Er2 O4 Se1 Ti1 in Pbcm, (100) face, from the bulk band edges / ML-HSE06 (remark: 4f levels left out) / valence band maximum below the vacuum level: 6.05 eV
amorphous Nb0.7Zr0.3O2.35 on monolayer WS2 / ML-r2SCAN with hybrid band edges (remark: a learned potential made the glass; this method failed a lab check) / conduction band offset (CBO, Nb₀.₇Zr₀.₃O₂.₃₅ relative to WS₂): 0.20 eV